Estimates for ideal, clean interfaces

Within estimated r2SCAN+rVV10, aluminum (001) on Sr-terminated strontium stannate (010) (orthorhombic perovskite structure) (remark: this method failed a lab check: a work of adhesion's change between two substrates) is found to have a work of interfacial separation per unit area of 1.43 J/m^2.
Within estimated r2SCAN+rVV10, cubic calcium (111) deposited on rhombohedral RbHoO2 (0001) (remark: this method failed a lab check: work of separation) is found to have an interface separation energy of 0.17 J/m^2.
Within estimated r2SCAN+rVV10, hexagonal Zr5Ge3 (10-10) deposited on orthorhombic tantalum monoboride (010) is found to have an interface separation energy of 4.65 J/m^2.
Within estimated r2SCAN+rVV10, hexagonal vanadium aluminum carbide (0001) deposited on hexagonal yttrium disilicide (10-11) is found to have an interface separation energy of 3.7 J/m^2.